Surrogate-model predictions

R-3m Sr3V2O8(01-12) on P63/mmc LiO(11-20) by ML-predicted r2SCAN+rVV10 -> work of separation W_sep 1.25 J/m2
NiAl (110)/YAlO₃ (100) stack by ML-predicted r2SCAN+rVV10 (remark: this method failed a lab check: a work of adhesion's change between two substrates) -> work of separation W_sep 1.41 J/m2
P63/mmc VP(10-10) on Pm-3m YZn(100) by ML-predicted r2SCAN+rVV10 -> work of separation W_sep 2.87 J/m2
I41/amd Sn(110) on Fm-3m Rh2P(110) by ML-predicted r2SCAN+rVV10 -> work of separation W_sep 2.41 J/m2
HfTe₅ (010) on Na₂O (111) by ML-predicted r2SCAN+rVV10 (remark: this method failed a lab check: work of separation) -> work of separation W_sep 0.28 J/m2
Sc₂C (011̄1) on Bi (011̄2) by ML-predicted r2SCAN+rVV10 -> work of separation W_sep 1.79 J/m2
Fd-3m MgSc2S4(110) on Pnma NdRhO3(100) by ML-predicted r2SCAN+rVV10 -> work of separation W_sep 1.86 J/m2
Au (111) on YPt₃ (100) by ML-predicted r2SCAN+rVV10 -> work of separation W_sep 2.89 J/m2
F-43m AlSb(110) on I-43d Th3P4(110) by ML-predicted r2SCAN+rVV10 -> work of separation W_sep 1.19 J/m2
hexagonal NbN (101̄0) on ZrGe (001) by ML-predicted r2SCAN+rVV10 -> work of separation W_sep 1.78 J/m2
F-43m NiMnSb(110) on P63/mmc CaIn2P2(10-10) by ML-predicted r2SCAN+rVV10 (remark: this method failed a lab check: work of separation) -> work of separation W_sep 1.12 J/m2
Pd₃Te₂ (010) on BiI₃ (011̄2) by ML-predicted r2SCAN+rVV10 (remark: this method failed a lab check: work of separation) -> work of separation W_sep 0.73 J/m2
TiTc (111) on NdCd (110) by ML-predicted r2SCAN+rVV10 -> work of separation W_sep 3.4 J/m2
Ba₂Nb₅O₉ (001) on NbIr (101) by ML-predicted r2SCAN+rVV10 -> work of separation W_sep 2.26 J/m2
rhombohedral Al₂O₃ (0001) on KMgF₃ (110) by ML-predicted r2SCAN+rVV10 -> work of separation W_sep 1.33 J/m2
Sr₂Nb₅O₉ (001) on Pt₂Si (101) by ML-predicted r2SCAN+rVV10 -> work of separation W_sep 1.71 J/m2
NaScO₂ (0001) on K₃Bi (0001) by ML-predicted r2SCAN+rVV10 -> work of separation W_sep 1.16 J/m2
V₆Si₅ (110) on RbNdSe₂ (101̄4) by ML-predicted r2SCAN+rVV10 (remark: this method failed a lab check: work of separation) -> work of separation W_sep 1.03 J/m2
NbB (010) on Sc₃InN (111) by ML-predicted r2SCAN+rVV10 -> work of separation W_sep 3.45 J/m2
TaNi₂ (110) on Hf₅Si₃ (0001) by ML-predicted r2SCAN+rVV10 -> work of separation W_sep 4.43 J/m2
K (110)/CaMoO₄ (001) stack by ML-predicted r2SCAN+rVV10 (remark: this method failed a lab check: a work of adhesion's change between two substrates) -> work of separation W_sep 0.64 J/m2
I4/mmm MoSi2(110) on Fm-3m CaS(100) by ML-predicted r2SCAN+rVV10 (remark: this method failed a lab check: work of separation) -> work of separation W_sep 1.07 J/m2
Zr₃AlN (021) on Re (101̄0) by ML-predicted r2SCAN+rVV10 -> work of separation W_sep 4.65 J/m2
Pmc21 ScAlN2(010) [wurtzite (10-10)] on Imma BaPbO3(001) by ML-predicted r2SCAN+rVV10 -> work of separation W_sep 2.28 J/m2